Machine-learning estimates, not calculations

1. wurtzite ZnO, nearest-neighbor pair of a Li interstitial and Ga replacing a Zn atom: ML-HSE06 Fermi-level-dependent binding energy at the valence band's top -0.56 eV
2. zinc-blende GaAs, Cd on Ga's site next to Mg on Ga's site: ML-predicted HSE06 binding energy when E_F lies at mid-gap -0.3 eV
3. sapphire (Al2O3), first-neighbour pair formed by Ni occupying one Al site and the N_O substitutional defect: ML-estimated HSE06 binding energy when E_F lies at the conduction band's bottom -0.99 eV
4. ZrO2 (space group P42/nmc), As_int [-1], tetragonal: estimated r2SCAN kinetic barrier to long-range diffusion 0.86 eV
5. zinc-blende ZnS (space group F-43m), Re_Zn substitution paired with a F_i interstitial: ML-HSE06 binding energy (positive if they attract) (Re_Zn(+1) + F_i(-1) → Re_Zn–F_i(0)) 0.72 eV
6. ZrSiO4 (space group I41/amd), migration of interstitial calcium, zircon-type, charge +2: ML-HSE06 rate-limiting migration barrier 0.3 eV
7. rutile GeO2, substitutional fluorine on the oxygen sublattice paired with sulfur replacing an oxygen atom: ML-estimated HSE06 fixed-charge binding energy for F_O(+1) + S_O(+4) → F_O–S_O(+5) -0.78 eV
8. tetragonal rutile SnO2, first-neighbour pair formed by substitutional Ca on the Sn site and Cu on the Sn sublattice: surrogate HSE06 binding energy of the complex formed via Ca_Sn(-2) + Cu_Sn(-2) → Ca_Sn–Cu_Sn(-4) -1.01 eV
9. Si2N2O, mobile interstitial Sr [+2], orthorhombic: ML-estimated r2SCAN kinetic barrier to long-range diffusion 1.13 eV
10. monoclinic HfO2 (space group P21/c), nearest-neighbor pair of a Co_i interstitial and S substituting for O: surrogate HSE06 (remark: shallow levels aren't counted) ε(+4/+2) above the valence band maximum 1.58 eV
11. h-BN, Zr-on-B substitution adjacent to the B monovacancy: ML-estimated HSE06 complex binding energy, Zr_B(+1) + v_B(-1) → Zr_B–v_B(0) 3.59 eV
12. 2H-WSe2 (space group P63/mmc), Cd on W's site next to interstitial Cr: surrogate HSE06 (remark: shallow levels aren't counted) thermodynamic charge transition level (0/-1) from the valence band 0.77 eV
13. wurtzite GaN (space group P63mc), S occupying one N site immediately neighbouring substitutional Zr on the Ga site: estimated HSE06 neutral-state association energy -0.73 eV
14. β-Si3N4 (space group P63/m), Be interstitial immediately neighbouring Mn at an interstitial site: ML-predicted HSE06 (remark: shallow levels aren't counted) -1/-2 charge-state transition energy above the VBM 5.59 eV
15. Ge (space group Fd-3m), K migration by the interstitial mechanism, diamond-cubic, charge +1: estimated r2SCAN migration barrier 1.28 eV
16. bixbyite In2O3, nearest-neighbour pair of an interstitial Cu atom and the Cu-on-In substitution: ML-HSE06 binding energy at E_F = the conduction band's bottom 1.68 eV
17. SiC (space group F-43m), migration of interstitial O, 3C, charge -2: surrogate r2SCAN activation energy for migration 2.78 eV
18. wurtzite AlN, Fe on Al's site next to N on Al's site: estimated HSE06 (remark: shallow levels aren't counted) +1/0 level relative to the VBM 2.22 eV
19. YOF, Lu on interstitial sites [+3], rhombohedral: ML-predicted r2SCAN long-range migration barrier 2.16 eV
20. ZnSe (space group F-43m), -2 state of the C_Se-V_Se pair, zinc-blende: ML-estimated r2SCAN migration barrier 2.28 eV
21. SiGe, ordered as zinc blende (the real alloy is random), single N atom replacing Ge as a nearest neighbour of an interstitial H atom: estimated HSE06 binding energy (positive if they attract) (Fermi level at the valence band's top) 1.09 eV
22. hafnon, HfSiO4, Si monovacancy with Be occupying one Si site as its nearest neighbour: ML-predicted HSE06 complex binding energy, Be_Si(+1) + v_Si(0) → Be_Si–v_Si(+1) 1.37 eV
23. bixbyite Y2O3, Sn_Y substitution paired with an extra, interstitial F atom: ML-HSE06 fixed-charge binding energy for Sn_Y(-1) + F_i(-1) → Sn_Y–F_i(-2) -0.06 eV
24. α-quartz SiO2, Mg on Si's site next to Na on Si's site: ML-HSE06 binding energy (attraction positive) for Mg_Si(-2) + Na_Si(-1) → Mg_Si–Na_Si(-3) 0.49 eV